Estimated by a model fitted to DFT

ML-HSE06 gives Li on Hf's site next to a vacancy of O in HfO2 (Pca21) a complex binding energy for neutral pair from neutral constituents (energy released on pairing) of 6.63 eV. ML-estimated HSE06 predicts that the Al–Al complex (Al(Si)–Al(Si)) in 3C-carborundum has a complex binding energy for neutral pair from neutral constituents (energy released on pairing) of 0.17 eV.